{"compound": "amorphous SiO2–HfO2 dielectric stack incorporating a layer of Zr–La–O with cation fractions of 75% Zr and 25% La", "method": "ML-r2SCAN meta-GGA", "remark": "a learned potential made the glass; this method failed a lab check; the HfO2 is largely crystalline", "Vth change [V]": -0.26}
{"compound": "Sc2Pt2Sn", "space_group": "P4/mbm", "method": "ML-r2SCAN meta-GGA", "bare plasma frequency ωpl [eV]": 4.7}
{"compound": "Bi(0001) on top of rhombohedral MoB2-structured MoB2(10−14)", "method": "ML-r²SCAN+rVV10", "remark": "this method failed a lab check", "interfacial work of separation [J/m2]": 1.2}
{"compound": "ordered ZnTe0.25Se0.75", "space_group": "P-43m", "system": "H(i), in the growth that favours it most", "method": "ML-r²SCAN+rVV10 with HSE06 band edges", "remark": "further charges may be stable", "defect formation enthalpy with the Fermi energy at midgap [eV]": 2.0}
{"compound": "InAg20Au3", "space_group": "P21", "method": "ML-r²SCAN, quasi-harmonic to first order", "average linear CTE at 300 K (r2SCAN) [ppm/K]": 20}
{"compound": "AgPt on amorphous Al2O3", "method": "ML-r2SCAN meta-GGA", "remark": "a learned potential made the glass", "W_sep (unrelaxed) [J/m2]": 0.8}
{"compound": "La2Sb3P3O15", "space_group": "C2", "method": "ML-r2SCAN meta-GGA", "high-frequency dielectric constant ε∞ (r2SCAN)": 3.6}
{"compound": "Sr2CdSiO6", "space_group": "P21/c", "system": "Li on Sr's site", "method": "ML-r²SCAN with HSE06 band edges", "remark": "further charges may be stable", "(0/−1) level relative to the valence band maximum [eV]": 0.9}
{"compound": "In0.4375Al0.1875Ga0.375As/Al0.6875Ga0.3125Sb on GaSb(110)", "method": "ML-HSE06 + SOC", "remark": "this method failed a lab check", "conduction band offset of the second layer with respect to the first layer [eV]": 1.3}
{"compound": "MgSiO3", "space_group": "P21/c", "system": "Br(i)", "method": "an ML model of the study of a defect (r²SCAN, against HSE06's band edges)", "remark": "further charges may be stable", "defect formation energy at mid-gap under the most favorable growth conditions [eV]": 6.1}
{"compound": "I-43d Cu15Si4(100) on C2/c SrSiO3(11-1)", "method": "ML-r²SCAN+rVV10 with HSE06 band edges", "remark": "this method failed a lab check", "ΦBn [eV]": 2.1}
{"compound": "amorphous Si71Sr20La9 oxide", "method": "ML-r²SCAN+rVV10", "remark": "a learned potential made the glass", "density [g/cc]": 3.2}